Estimates, from a fitted model

# ML-estimated band gap [eV]; ML-estimated Debye temperature [K]
NiS<sub>0.85</sub>O<sub>0.15</sub>, 0.62 370
KYGeO<sub>4</sub>, 5.4 410
CsNa<sub>3</sub>Nd<sub>2</sub>Te<sub>5</sub> (cesium sodium neodymium telluride), 1.8 160
Ag<sub>4</sub>HgZnGe<sub>2</sub>S<sub>8</sub>, 2.1 230
La<sub>2</sub>RhW<sub>2</sub>C<sub>5</sub>O<sub>16</sub>, 2.9 300
Cd<sub>0.27</sub>Zn<sub>0.73</sub>Se (cadmium zinc selenide), 2.3 240
AlAsSe<sub>0.9</sub>S<sub>0.1</sub>, 1.9 260
TbPdSb (terbium palladium antimonide), 0.21 260
CsLu<sub>2</sub>Tl<sub>3</sub>Te<sub>5</sub> (cesium lutetium thallium telluride), 1.2 130
CuGa<sub>0.8</sub>Sb<sub>0.2</sub>Te<sub>2</sub>, 1.0 210
BBr<sub>0.03</sub>Cl<sub>2.97</sub>, 5.9 140
Ba12Si2As3H3O17, 2.7 260
AgBS<sub>2</sub>O<sub>8</sub>, 5.1 320
CuCd3(OCl3)2, 2.4 190
Cs0.1Rb0.9PSe6, 2.2 150
RbNb<sub>3</sub>(WO<sub>6</sub>)<sub>2</sub>, 1.9 390
ZnAl2TeSe3 (P1), 3.0 260
C<sub>6</sub>Li<sub>6</sub>O<sub>19</sub>Sr<sub>4</sub>, 6.6 420
Al<sub>0.98</sub>Ga<sub>0.02</sub>P (aluminum gallium phosphide), 2.5 530
Si<sub>0.43</sub>Ge<sub>0.57</sub>Ru, 0.19 420
Rb<sub>2</sub>SI<sub>6</sub>, 1.5 110
EuZn<sub>9</sub>Cd<sub>2</sub>As<sub>8</sub> (europium zinc cadmium arsenide), 0.76 250
LiNd<sub>4</sub>AlS<sub>4</sub>O<sub>4</sub>, 3.3 350
La<sub>3</sub>Sb<sub>5</sub>O<sub>12</sub>, 3.3 290
Ag<sub>2</sub>S<sub>3.97</sub>PbO<sub>0.03</sub>Ge, 1.8 180
PdOSe, 1.1 230
RbInS<sub>1.81</sub>O<sub>0.19</sub>, 2.9 190
Rb3SnO3, 2.9 210
Sc<sub>2</sub>TiNiO<sub>6</sub> (scandium titanium nickel oxide), 2.7 600
Cs<sub>2</sub>EuTa<sub>2</sub>Se<sub>11</sub> (cesium europium tantalum selenide), 1.2 140
Ca<sub>0.77</sub>Sn<sub>0.23</sub>O (calcium tin oxide), 3.3 470
BaCoLaO4, 1.7 360